Predictions of a model fitted to DFT for possibly hypothetical materials (not first-principles results).

When NbMo5 [P42/mnm] is calculated with ML-r2SCAN, the plasma frequency ω_p is 7.12 eV. We ran ML-r2SCAN+rVV10 on RaN3 [C2/m] and found that its plasma frequency ω_p is 2.66 eV. We ran ML-r2SCAN on Hf2Sc2ZnGa2Ru [Cmcm] and found that its plasma frequency ω_p is 2.73 eV. When YTiNi2Ga4 [Amm2] is calculated with ML-r2SCAN, the plasma frequency ω_p is 3.04 eV. When SiSn4 [P4/mmm] is calculated with ML-r2SCAN, the plasma frequency ω_p is 8.00 eV. We ran ML-r2SCAN on Gd3Pt2Sn4 [C2/m] and found that its plasma frequency ω_p is 2.76 eV. We ran ML-r2SCAN on Y2Pd4InAl3 [P-4m2] and found that its plasma frequency ω_p is 4.87 eV. When Sr6Y3In3Ga23 [I-42m] is calculated with ML-r2SCAN, the plasma frequency ω_p is 3.16 eV. When O3Ni4In4 [Immm] is calculated with ML-r2SCAN, the plasma frequency ω_p is 3.26 eV. When Sr8Pd2P [C2/m] is calculated with ML-r2SCAN+rVV10, the plasma frequency ω_p is 1.86 eV. When AlPdIn [Pnma] is calculated with ML-r2SCAN, the plasma frequency ω_p is 5.72 eV. We ran ML-r2SCAN on Ca8PtZn2 [C2/m] and found that its plasma frequency ω_p is 2.69 eV. When La3YSiNi4Ge3 [Cmmm] is calculated with ML-r2SCAN, the plasma frequency ω_p is 2.93 eV. When Co4Cu3Ir2Rh3 [P4mm] is calculated with ML-r2SCAN, the plasma frequency ω_p is 4.60 eV. We ran ML-r2SCAN on Sr4In4GaNiAg4Ge6 [P-4m2] and found that its plasma frequency ω_p is 3.87 eV. We ran ML-r2SCAN on CaSr2 [Immm] and found that its plasma frequency ω_p is 3.05 eV. When Ta6Ti9VCo2 [C222] is calculated with ML-r2SCAN, the plasma frequency ω_p is 2.56 eV. We ran ML-r2SCAN on Hf3TiNb2N2 [P31m] and found that its plasma frequency ω_p is 3.26 eV. We ran ML-r2SCAN on YbMgNi2Au [P4mm] and found that its plasma frequency ω_p is 3.77 eV. When IrCr2Co9 [P4/mmm] is calculated with ML-r2SCAN, the plasma frequency ω_p is 4.27 eV. When Fe2Co5 [R-3m] is calculated with ML-r2SCAN, the plasma frequency ω_p is 7.19 eV. When Zr5Zn2Te [I4/mcm] is calculated with ML-r2SCAN, the plasma frequency ω_p is 2.22 eV. We ran ML-r2SCAN on Sn2Ni3Bi [P63/mmc] and found that its plasma frequency ω_p is 5.15 eV. We ran ML-r2SCAN on HfZr2ZnGe2Pt6 [Amm2] and found that its plasma frequency ω_p is 3.12 eV. When BePdAs [P63mc] is calculated with ML-r2SCAN, the plasma frequency ω_p is 4.91 eV. We ran ML-r2SCAN on Al2YZn2 [C2/c] and found that its plasma frequency ω_p is 4.26 eV. We ran ML-r2SCAN on Rh2Pd3Ir2 [C2/m] and found that its plasma frequency ω_p is 5.17 eV. We ran ML-r2SCAN on SrSc4Ba5 [P4/mmm] and found that its plasma frequency ω_p is 1.72 eV. We ran ML-r2SCAN on Y3Ni2Ga4 [C2/m] and found that its plasma frequency ω_p is 3.09 eV. We ran ML-r2SCAN on Sc5Pd2In4 [Pbam] and found that its plasma frequency ω_p is 2.91 eV. We ran ML-r2SCAN on CaFe2Al10 [Cmcm] and found that its plasma frequency ω_p is 2.04 eV. We ran ML-r2SCAN on Sc2Pt6B [R-3m] and found that its plasma frequency ω_p is 3.52 eV.